Within ML-r2SCAN+rVV10, amorphous S-Ta (35 at.% Ta, balance S) (remark: a learned potential made the glass) is found to have a formation energy of -1.0 eV/atom.
amorphous Co-B-W (21 at.% B and 4 at.% W, balance Co) was studied in ML-r²SCAN (remark: a learned potential made the glass), where its formation energy equals 0.1 eV/atom.
Within ML-r2SCAN+rVV10, amorphous Sr49.8Al6.8O10.4N33 (remark: a learned potential made the glass) is found to have a formation energy of -1.4 eV/atom.
amorphous barium silicon oxide (Ba0.64Si0.36O1.36) was studied in ML-r2SCAN+rVV10 (remark: a learned potential made the glass), where its formation energy equals -3.2 eV/atom.
Within ML-r2SCAN+rVV10, amorphous Zn-Mg-Hf-O (cation ratio Zn:Mg:Hf = 77:16:7) (remark: a learned potential made the glass) is found to have a formation energy of -2.0 eV/atom.
Within ML-r2SCAN+rVV10, amorphous Y18Te48Se34 (remark: a learned potential made the glass) is found to have a formation energy of -0.5 eV/atom.
amorphous Hf61Sr28B11 oxide was studied in ML-r2SCAN+rVV10 (remark: a learned potential made the glass), where its formation energy equals -3.5 eV/atom.
Within ML-r2SCAN+rVV10, amorphous Te-As-Se (12 at.% As and 9 at.% Se, balance Te) (remark: a learned potential made the glass) is found to have a formation energy of 0.1 eV/atom.
amorphous (Al0.75In0.25)2O3 was studied in ML-r2SCAN+rVV10 (remark: a learned potential made the glass), where its formation energy equals -2.8 eV/atom.
amorphous In17Se60Te23 was studied in ML-r2SCAN+rVV10 (remark: a learned potential made the glass), where its formation energy equals -0.2 eV/atom.
amorphous indium germanium magnesium oxide (In0.46Ge0.32Mg0.22O1.55) was studied in ML-r2SCAN+rVV10 (remark: a learned potential made the glass), where its formation energy equals -2.0 eV/atom.
amorphous As26Sb22In12S40 was studied in ML-r2SCAN+rVV10 (remark: a learned potential made the glass), where its formation energy equals -0.2 eV/atom.
Within ML-r2SCAN+rVV10, amorphous Ba-Nb-O (cation ratio Ba:Nb = 79:21) (remark: a learned potential made the glass) is found to have a formation energy of -3.0 eV/atom.
amorphous N:H (8 at.% H, mass density 2.838 g cm⁻³) was studied in ML-r2SCAN+rVV10 (remark: a learned potential made the glass), where its formation energy equals 0.1 eV/atom.
Within ML-r2SCAN+rVV10, amorphous B71Si12Ni12Lu5 oxide (remark: a learned potential made the glass) is found to have a formation energy of -2.6 eV/atom.
Within ML-r2SCAN+rVV10, amorphous Al36Si30Hf24P10 oxide (remark: a learned potential made the glass) is found to have a formation energy of -3.2 eV/atom.
Within ML-r2SCAN+rVV10, amorphous Ge-As-Se (27 at.% As and 26 at.% Se, balance Ge) (remark: a learned potential made the glass) is found to have a formation energy of 0.0 eV/atom.
Within ML-r²SCAN, amorphous Zr-Mg-Zn (12 at.% Mg and 12 at.% Zn, balance Zr) (remark: a learned potential made the glass) is found to have a formation energy of 0.1 eV/atom.
Within ML-r2SCAN+rVV10, amorphous Ta42Hf31La27 oxide (remark: a learned potential made the glass) is found to have a formation energy of -3.5 eV/atom.
amorphous Ge-S-Al (38 at.% S and 10 at.% Al, balance Ge) was studied in ML-r2SCAN+rVV10 (remark: a learned potential made the glass), where its formation energy equals -0.3 eV/atom.
Within ML-r2SCAN+rVV10, amorphous Ba-Hf-O (cation ratio Ba:Hf = 92:8) (remark: a learned potential made the glass) is found to have a formation energy of -2.9 eV/atom.
Within ML-r2SCAN+rVV10, amorphous Al30.3Ti10Ca3O33.5N23.3 (remark: a learned potential made the glass) is found to have a formation energy of -2.5 eV/atom.
amorphous In31Fe69 was studied in ML-r2SCAN+rVV10 (remark: a learned potential made the glass), where its formation energy equals 0.2 eV/atom.
Within ML-r2SCAN+rVV10, amorphous Al35.6Hf8.3O28N28 (remark: a learned potential made the glass) is found to have a formation energy of -2.3 eV/atom.
Within ML-r2SCAN+rVV10, amorphous Si-As-Se (43 at.% As and 7 at.% Se, balance Si) (remark: a learned potential made the glass) is found to have a formation energy of 0.0 eV/atom.
amorphous silicon lithium aluminum strontium oxide (Si0.51Li0.21Al0.14Sr0.14O1.475) was studied in ML-r2SCAN+rVV10 (remark: a learned potential made the glass), where its formation energy equals -3.0 eV/atom.
amorphous Mo3W was studied in ML-r²SCAN (remark: a learned potential made the glass), where its formation energy equals 0.4 eV/atom.
Within ML-r2SCAN+rVV10, amorphous aluminum silicon yttrium oxide (Al0.57Si0.28Y0.15O1.64) (remark: a learned potential made the glass) is found to have a formation energy of -3.2 eV/atom.
amorphous Co48Fe21Si15Nb16 was studied in ML-r²SCAN (remark: a learned potential made the glass), where its formation energy equals -0.1 eV/atom.
Within ML-r2SCAN+rVV10, amorphous Al74Co26 oxynitride with 72% N (remark: a learned potential made the glass) is found to have a formation energy of -1.6 eV/atom.
amorphous Ge78Zr22 oxide was studied in ML-r2SCAN+rVV10 (remark: a learned potential made the glass), where its formation energy equals -2.1 eV/atom.
Within ML-r²SCAN, amorphous Co3BiP (remark: a learned potential made the glass) is found to have a formation energy of 0.0 eV/atom.